A machine-learned model estimated all of the following values to approximate the stated functional; they are not calculations or measurements. Some random noise has been added.

With the ML-predicted r2SCAN+rVV10 functional, the relaxed work of separation (impurity left on the energetically preferred surface) for the CuZn(110)/MgO(110) boundary decorated with F at an areal density of 8.0 nm^-2 (remark: this method failed a lab check: a work of adhesion's change between two substrates) works out to about 3.0 J/m².
For the Sr(111)/Al-terminated Ti₂AlC(0001) interface after the addition of 1.2e15 P atoms per square centimetre (remark: this method has passed no lab check, and failed one on pairs that react), the ML-predicted r2SCAN+rVV10 separation energy per unit area (after relaxation, impurity kept on the side that minimizes the energy) is 1.33 J/m².
Based on ML-predicted DFT-r2SCAN, the impurity-modified work of separation for Sb(0001) on La₂SiO₅(100) with 7.6e14 Cl atoms per square centimetre trapped beneath the film (remark: not checked against measurements) is estimated at 0.38 J/m².
The value we adopt for the ML-predicted r2SCAN+rVV10 relaxed work of separation (impurity left on the energetically preferred surface) of the Sr(111)-on-W-terminated WC(0001) interface carrying 5.1 atoms/nm² of H (remark: this method has passed no lab check, and failed one on pairs that react) is 1.78 J/m².
Turning to the Mo(110)/V-terminated V₃Si(001) interface with H impurities at 1.0e15 cm⁻² (remark: this method has passed no lab check, and failed one on pairs that react), the ML-predicted r2SCAN+rVV10 work of separation after relaxation amounts to 3.3 J/m².
Estimated work of separation (relaxed, with the impurity staying on whichever surface gives the lower energy) for the Ta(110)/AlF₃(101̄0) stack with 1.2e15 atoms/cm² of B between the layers (remark: not checked against measurements) (ML-predicted DFT-r2SCAN): 0.6 J/m².
The short answer is that the ML-predicted r2SCAN+rVV10 interfacial work of separation (both surfaces relaxed, impurity retained by the one that binds it more strongly) for the RuAl(110)/TiC(001) interface after the addition of 4.0e14 atoms/cm² of N (remark: this method has passed no lab check, and failed one on pairs that react) is 2.82 J/m².
The ML-predicted DFT-r2SCAN relaxed work of adhesion for the interface between Al(111) and Nb-terminated NbB₂(0001) containing 0.22 ML of S (remark: not checked against measurements) is about 2.0 J/m².
Within ML-predicted r2SCAN+rVV10, the impurity-modified work of separation for Mo(110) on polar orthorhombic hafnia-type ZrO₂(210) with an amount of O equivalent to 0.44 ML between them (remark: this method failed a lab check: a work of adhesion's change between two substrates) comes to about 1.43 J/m².
We report the ML-predicted r2SCAN+rVV10 work of adhesion (energy per area to part the interface into relaxed surfaces, leaving the impurity where the energy is lower) for the Ag(001)/CoSi₂(111) interface after the addition of Cr at 0.67 monolayer coverage (remark: this method has passed no lab check, and failed one on pairs that react) as 2.6 J/m².
With the ML-predicted r2SCAN+rVV10 functional, the relaxed work of separation (cost per unit area of detaching the film, with the impurity on the more favourable face) for Os(0001) on WO₃(001) with C at a dose of 4.6e14 cm^-2 where the two meet (remark: this method failed a lab check: a work of adhesion's change between two substrates) works out to 0.6 J/m².
If you need the work of separation for the Nb(110)/GaN(101̄0) interface after the addition of C at 3/4 monolayer coverage (remark: not checked against measurements), ML-predicted DFT-r2SCAN gives about 1.68 J/m².
What does ML-predicted r2SCAN+rVV10 give for the relaxed work of separation of a layer of Al₃Sc(111) on a substrate of MgF₂(110) with F impurities at 1.3e15 cm⁻² sandwiched between them (remark: this method failed a lab check: a work of adhesion's change between two substrates)? about 0.8 J/m².
ML-predicted r2SCAN+rVV10 puts the film-substrate work of separation (including relaxation, with the impurity remaining on the surface where it is more stable) for the interface between Pd(111) and MgAl₂O₄(001) containing S impurities at 5.4e14 cm⁻² (remark: this method failed a lab check: a work of adhesion's change between two substrates) at 0.3 J/m².
Going by ML-predicted DFT-r2SCAN, the relaxed film-substrate work of separation for Ag(111)/HfSi(111) with 6.2 C atoms per square nanometre between film and substrate (remark: not checked against measurements) should be 1.4 J/m².
ML-predicted r2SCAN+rVV10 work of adhesion (energy per area to part the interface into relaxed surfaces, leaving the impurity where the energy is lower) for a film of Pt(111) on Ta₃N₅(110) with 11.6 Al atoms per square nanometre at the interface (remark: this method failed its lab check): 2.21 J/m².
Estimated work of separation after relaxation for the Nb(110)/SrO-terminated SrTiO₃(001) boundary decorated with an amount of S equivalent to 1/2 ML (remark: this method failed a lab check: a work of adhesion's change between two substrates) (ML-predicted r2SCAN+rVV10): about 0.80 J/m².
